- ZnIn2Bi4Pt (I4, no. 79): ML-r²SCAN mean linear thermal expansion at 300 K 16.7 ppm/K
- Na6CoF8 (Fm-3m): ML-HSE06 energy of formation -2.76 eV/atom
- Ba3Pr3Al8Sn4Pd15 (Pm, no. 6): ML-r²SCAN (remark: 4f levels left out) predicted band gap 0.00 eV
- amorphous Sb42Mg35Al23 oxide: ML-r²SCAN (remark: a learned potential made the glass) predicted gap with tail states 3.00 eV